Estimates, from a fitted model

Columns: ML-estimated bulk modulus [GPa]; ML-estimated average volume per atom [Å³ per atom]; ML-estimated Debye temperature [K]
AgGa$_7$S$_{11}$, 48 21.5 289
ZrBr$_{2.296}$Cl$_{0.574}$, 16 30.2 154
NaInCr$_2$O$_8$, 41 14.26 330
Zn$_2$N, 110 12.54 364
InIO, 33 24.8 177
SmHfSb, 80 25.2 215
Hg$_2$Mo$_3$N, 180 15.50 275
Ce$_3$C$_4$, 100 16.50 323
V$_{0.03}$Dy$_{0.97}$CuAs$_2$, 90 18.44 246
Sc$_9$CrO$_{12}$(FeO$_3$)$_2$, 190 11.42 630
Hf$_3$TaPd$_8$, 180 16.10 264
YTlO$_3$ (R$\bar{3}$c), 150 14.15 352
In$_6$Sb, 41 27.4 132
P$_3$FeGe$_2$ (F$\bar{4}$3m), 100 17.31 474
CN$_2$, 90 8.61 751
Ta2AlPt, 230 16.30 270